Surrogate-model predictions for materials that may not exist.

Ba2AuGaP in P21/m was studied in ML-DFT-r2SCAN, where its ρ(300 K) equals 114 μΩ·cm. Within ML-DFT-r2SCAN, CaWRe2N6 in Amm2 is found to have a ρ(300 K) of 98 μΩ·cm. Within ML-DFT-PBEsol, ScNi2Sn in Fm-3m is found to have a ρ(300 K) of 39 μΩ·cm. Sr2PtAs3 in Fmmm was studied in ML-PBEsol + spin-orbit coupling, where its ρ(300 K) equals 77 μΩ·cm. Within ML-PBEsol + spin-orbit coupling, Pt2Ge in I4/mmm is found to have a ρ(300 K) of 6 μΩ·cm. Within ML-DFT-r2SCAN, Sc5ZnAl4 in P4/mmm is found to have a ρ(300 K) of 26 μΩ·cm. ordered Si0.5Sn0.5 in P63/mmc was studied in ML-DFT-r2SCAN, where its ρ(300 K) equals 19 μΩ·cm. Yb5Si3 in P63/mcm was studied in ML-DFT-r2SCAN, where its ρ(300 K) equals 80 μΩ·cm. Within ML-DFT-r2SCAN, Sn2Bi8PtAu5 in C2/m is found to have a ρ(300 K) of 45 μΩ·cm. Within ML-DFT-r2SCAN, Hf5Si3 in P63/mcm is found to have a ρ(300 K) of 36 μΩ·cm. Ti3NbCoC8 in P1 was studied in ML-DFT-r2SCAN, where its ρ(300 K) equals 65 μΩ·cm. Te2W in I4/mmm was studied in ML-DFT-r2SCAN, where its ρ(300 K) equals 80 μΩ·cm. Mn2Ga2Si7Ni13 in P3m1 was studied in ML-DFT-PBEsol, where its ρ(300 K) equals 31 μΩ·cm. SrPd2Al2 in I4/mmm was studied in ML-DFT-r2SCAN, where its ρ(300 K) equals 15 μΩ·cm. Within ML-DFT-r2SCAN, Ti2V2Ga in C2/m is found to have a ρ(300 K) of 134 μΩ·cm. Within ML-DFT-r2SCAN, Sr2Rh3PtSb4 in P-4m2 is found to have a ρ(300 K) of 38 μΩ·cm. Sc12GaTe24Au7 in Imm2 was studied in ML-DFT-r2SCAN, where its ρ(300 K) equals 108 μΩ·cm. Within ML-DFT-PBEsol, AcNiIn in C2/m is found to have a ρ(300 K) of 57 μΩ·cm. Sc2Ni in Pnma was studied in ML-PBEsol + spin-orbit coupling, where its ρ(300 K) equals 124 μΩ·cm. Ba5Al5Ge in P4mm was studied in ML-DFT-r2SCAN, where its ρ(300 K) equals 98 μΩ·cm. Ba6IrPd in C2/m was studied in ML-PBEsol + spin-orbit coupling, where its ρ(300 K) equals 62 μΩ·cm. Al3V2Zn3B14 in Cmmm was studied in ML-DFT-r2SCAN, where its ρ(300 K) equals 18 μΩ·cm. Within ML-DFT-PBEsol, Ni3Pd4Zn in I4/mmm is found to have a ρ(300 K) of 7 μΩ·cm. Within ML-DFT-r2SCAN, TbIrGe3 in Cmmm is found to have a ρ(300 K) of 46 μΩ·cm.